Estimates for ideal, clean interfaces

1. SrPd5 (0001) [P6/mmm]/Ta2AlC (0001) [P63/mmc]: estimated r2SCAN+rVV10 interfacial work of separation 5.63 J m-2
2. I4/mcm CoSn2(100) on Fm-3m Cs2PtCl6(111): estimated r2SCAN+rVV10 (remark: this method failed a lab check: work of separation) interfacial work of separation 0.32 J m-2
3. Hf (10-11) [P63/mmc]/Bi2Ir2O7 (111) [Fd-3m]: estimated r2SCAN+rVV10 interfacial work of separation 5.63 J m-2
4. CaSnO3 (001) [Pnma]/Na2O (110) [Fm-3m]: estimated r2SCAN+rVV10 interfacial work of separation 1.59 J m-2
5. Fm-3m Rh(110) on P63/mcm Zr5Ge3(0001): estimated r2SCAN+rVV10 interfacial work of separation 5.54 J m-2
6. YH2 (111) [Fm-3m]/Ca2Pt3O8 (0001) [R-3m]: estimated r2SCAN+rVV10 (remark: this method failed a lab check: work of separation) interfacial work of separation 4.19 J m-2
7. Pm-3m TiRu(100) on Pmc21 ScAlN2(100) [wurtzite (11-20)]: estimated r2SCAN+rVV10 (remark: this method failed a lab check: work of separation) interfacial work of separation 2.81 J m-2
8. R-3m PdCoO2(0001) on Pm-3m HfRu(111): estimated r2SCAN+rVV10 interfacial work of separation 4.89 J m-2
9. Pm-3m CoGa(110) on Fd-3m LaPt2(100): estimated r2SCAN+rVV10 interfacial work of separation 2.78 J m-2
10. Pt (100) [Fm-3m]/ThNi2 (10-10) [P6/mmm]: estimated r2SCAN+rVV10 interfacial work of separation 5.59 J m-2
11. TiSb2 (110) [I4/mcm]/Hf3AlN (001) [Cmcm]: estimated r2SCAN+rVV10 interfacial work of separation 2.29 J m-2
12. W (111) [Im-3m]/PaN (111) [Fm-3m]: estimated r2SCAN+rVV10 interfacial work of separation 4.28 J m-2
13. Fd-3m LaMg2(110) on I41/amd Sn(100): estimated r2SCAN+rVV10 interfacial work of separation 2.06 J m-2
14. Pna21 MgGeN2(100) on Pmc21 ScAlN2(110) [wurtzite (10-10)]: estimated r2SCAN+rVV10 interfacial work of separation 3.87 J m-2
15. Ga (010)/BaO-terminated cubic perovskite-type BaZrO3 (001): estimated r2SCAN+rVV10 (remark: this method failed a lab check: a work of adhesion's change between two substrates) interfacial work of separation 0.83 J m-2
16. PdCoO2 (01-15) [R-3m]/YCuS2 (100) [Pnma]: estimated r2SCAN+rVV10 (remark: this method failed a lab check: work of separation) interfacial work of separation 1.28 J m-2
17. C2/c ZrMo2O8(20-1) on Fm-3m BaF2(111): estimated r2SCAN+rVV10 interfacial work of separation 0.98 J m-2
18. I4/mmm TaNi2(001) on P-3m1 BaMg2P2(0001): estimated r2SCAN+rVV10 (remark: this method failed a lab check: work of separation) interfacial work of separation 2.21 J m-2
19. PtS (110) [P42/mmc]/Ca4Bi2O (001) [I4/mmm]: estimated r2SCAN+rVV10 interfacial work of separation 1.58 J m-2
20. LuPd (111) [Pm-3m]/PtSe2 (0001) [P-3m1]: estimated r2SCAN+rVV10 interfacial work of separation 2.26 J m-2
21. Ti (0001) [P63/mmc]/Y2BiO2 (103) [I4/mmm]: estimated r2SCAN+rVV10 interfacial work of separation 2.59 J m-2
22. Ta2B (101) [I4/mcm]/SiO2 (101) [I-42d]: estimated r2SCAN+rVV10 (remark: this method failed a lab check: work of separation) interfacial work of separation 2.9 J m-2
23. P6/mmm YSi2(11-20) on I41/amd ThSiO4(100): estimated r2SCAN+rVV10 (remark: this method failed a lab check: work of separation) interfacial work of separation 0.73 J m-2
24. TiGe2 (010) [Fddd]/La (111) [Fm-3m]: estimated r2SCAN+rVV10 interfacial work of separation 2.45 J m-2